Values estimated by a neural network for possibly hypothetical materials:

Ir(001) on WO3(010) (monoclinic tungsten trioxide structure) was studied in ML-r²SCAN+rVV10 with HSE06 band edges, where its electron Schottky barrier equals 0.05 eV.

Within ML-r²SCAN+rVV10 with HSE06 band edges, the interface between Fe(110) and rock salt-structured KCl(001) is found to have an electron Schottky barrier of 2.33 eV.

Within ML-DFT (r2SCAN), the neutral Al vacancy in Al$_2$AmSe$_4$ (aluminum americium selenide) [Cccm, #66] (in the aluminum-rich limit) is found to have a formation energy of 2.21 eV.

Within ML-r²SCAN with HSE06 band edges, Pa_S in potassium thallium protactinium sulfide (K2TlPaS4) [P2/m] (remark: further charges may be stable) is found to have a (+/0) level relative to the valence band maximum of 1.25 eV.

Within ML-r²SCAN+rVV10, Fm-3m RbF(100) on P3221 SiO2(10-10) (remark: this method failed a lab check) is found to have a separation work of 1.48 J m-2.

Within ML-DFT (r2SCAN), crystalline IrAl on amorphous Al2O3 (remark: a learned potential made the glass) is found to have an unrelaxed W$_{ad}$ of 2.40 J m-2.

Ti$_3$Ni$_4$Mo$_2$ intermetallic [P$\bar{6}$2m, #189] was studied in ML-DFT-PBEsol, where its electron-phonon resistivity at 300 K equals 71 micro-ohm cm.

Within ML-r²SCAN+rVV10, melt-quenched amorphous Si$_{23.7}$Sr$_{5.6}$P$_{3.8}$Al$_{1.7}$O$_{65.2}$ (remark: a learned potential made the glass) is found to have an E$_{form}$ of -2.99 eV/atom.

Within ML-DFT (r2SCAN), Ba7I2F12 [P2/c] is found to have a formation enthalpy of -3.87 eV/atom.

Sc$_2$ZrSn$_3$ intermetallic [Imma, #74] was studied in ML-DFT (r2SCAN), where its formation enthalpy equals -0.59 eV/atom.

an amorphous SiO$_2$/HfO$_2$ stack with an oxide layer whose cations are 75% holmium and 25% uranium was studied in ML-DFT (r2SCAN) (remark: a learned potential made the glass; this method failed a lab check; the HfO2 is largely crystalline), where its gate threshold voltage shift equals -0.231 V.

Within ML-r²SCAN+U on a learned potential's paths, Ni migration by the vacancy mechanism in NiTiO3 [Pnma] (charge: 3, path: the easiest) is found to have an E$_m$ of 1.91 eV.